Machine-learning estimates, not calculations

According to ML-HSE06, a complex of selenium replacing a silicon atom and a potassium atom at an interstitial site in silicon (remark: shallow levels aren't counted) has a transition level above valence band (+3/+2) of 0.01 eV.
At the estimated HSE06 level, the P_Hf-Si_Hf pair in polar orthorhombic HfO2 (Pca21) shows a binding energy (positive if they attract) (Fermi level at the conduction band's bottom) of 0.22 eV.
At the estimated HSE06 level, Mn_i(+1) in zinc-blende GaSb shows a hopping barrier for long-range diffusion of 0.37 eV.
At the ML-estimated HSE06 level, a complex of Ti replacing a Ga atom and a Cr atom at an interstitial site in zinc-blende GaAs (F-43m) (remark: shallow levels aren't counted) shows a +2/+1 level relative to the VBM of 0.17 eV.
At the surrogate HSE06 level, Fe on Ga's site next to Y on Ga's site in wurtzite GaN shows a reaction energy gain for Fe_Ga(-1) + Y_Ga(0) → Fe_Ga–Y_Ga(-1) of 0.13 eV.
According to ML-HSE06, Sb on the C sublattice as a nearest neighbour of interstitial Cl in 3C-SiC (F-43m) (remark: shallow levels aren't counted) has a transition level for +2/0 relative to the VBM of 1.51 eV.
According to ML-HSE06, interstitial K next to interstitial O in diamond-cubic Ge (Fd-3m) has a binding energy (positive if they attract) (between neutral defects) of 0.39 eV.
According to surrogate HSE06, substitutional B on the Ge site as a nearest neighbour of As on the O sublattice in rutile GeO2 (P42/mnm) (remark: shallow levels aren't counted) has a 0/-1 charge-state transition energy above the VBM of 2.24 eV.
At the ML-estimated HSE06 level, a complex of a La_Zr substitution and Te replacing an O atom in HfZrO4 (Pc) (an ordered alloy) shows a binding energy for La_Zr(-1) + Te_O(-2) → La_Zr–Te_O(-3) of 0.36 eV.
At the surrogate HSE06 level, a complex of a Be_Y substitution and Si replacing an Y atom in cubic Y2O3 (Ia-3) (remark: shallow levels aren't counted) shows a +2/+1 charge-state transition energy above the VBM of 1.15 eV.
At the estimated r2SCAN level, Ni migration by the vacancy mechanism in Al (Fm-3m) (fcc, on Al's site, paired with a vacancy of Al) shows an activation energy for migration of 0.96 eV.
According to ML-estimated HSE06, the nearest-neighbour configuration of the Ge monovacancy and C at an interstitial site in SiGe, ordered as zinc blende (the real alloy is random) has a binding energy (positive if they attract) (v_Ge(0) + C_i(0) → v_Ge–C_i(0)) of 3.12 eV.